Estimates, from a fitted model

# ML-estimated bandgap [electron-volts]
Ta1.4As0.6Tl4S11 1.73
Ba2Te0.09Sb2S2.91O2 2.14
Fe₀.₀₁Ti₀.₉₉O₂ 3.16
Tl3IBr0.2N1.8O6 3.07
Bi₀.₈₂Br₉Cs₃Sb₁.₁₈ 2.39
BBiSe₄Sn 1.13
CeMo₁₆Te₄₄ 0.29
PtF₃ 1.32
Sr₃Al₂Sb₄ 1.02
FeBi₄O₀.₅₆S₆.₄₄ 0.73
Ag₅Nd₉S₂₁Ta₂ 1.87
Cs₄Ca₀.₁₉Hg₀.₈₁Se₄HO₀.₅ 1.73
HfSiNiO5 4.41
P₂H₁₈C₆ClMo (#14) 3.66
FeH2 (Pnma) 2.49
Te₂SBr₂ 1.52
NdCd₀.₀₅Zn₂.₉₅P₃ 0.55
Ca₃Sc₂Cu₂S₂O₅ 3.20
Sr2ZnSe3 2.80
NdY₀.₉₅Ga₀.₀₅Te₃ 0.80
LiAgS 1.82
Mg₂Ge₀.₉₇Si₀.₀₃ 0.70
Dy3InS6 2.07
CsTeWO₆ 3.28
Ga₁.₈Cu₀.₂Se₂.₅ 1.90
Co2.6Ni0.4O4 1.32
CdAg₂I₄ 3.06
SnScCuS₃ 1.25
Sr₃LiCoO₆ 1.39
Sr₂MgTeO₆ 4.29
Ta₂MoAu₆O₁₇ 2.06
Al₅SnP₃O 1.14